Estimates, from a fitted model

Each compound, then its ML-estimated band gap [electron volts]
BiFe0.59In0.41O3 (space group R3c): 2.1
AlH2ClO2: 7.5
EuScCo0.3Cu0.7O3: 2.2
Gd0.96Eu0.04H2NO5: 4.8
Ga2Al0.99In0.01Sb3: 1.0
Hg0.89Zn0.11Te: 0.14
Sr0.04Pb0.96Se: 0.28
CsSmSiSe4 (space group P2_12_12_1): 2.6
Ca5V3ClO12 (space group P6_3/m): 3.7
RbFeSe2O6: 2.6
CuCo0.93Mg0.07O2: 1.6
Ca3Cu2Br0.3Cl1.7O4: 1.5
CaZrTeS6: 1.8
YbIn3Ag4S8: 1.8
Ge4P4Ru (space group P1): 1.5
Mn2ZnS3: 3.1
Sr0.01In0.99As (space group F-43m): 0.44
BeAg2GeSe4: 2.0
Mg0.86Cd0.14S: 4.2
W0.6Cr0.4O3: 2.1
CsYMnSe3: 2.0
K0.04Cs0.96Ag3Te2: 0.9
VAg1.2Na0.8I3O11: 2.3
Rb2NaBiCl6: 3.2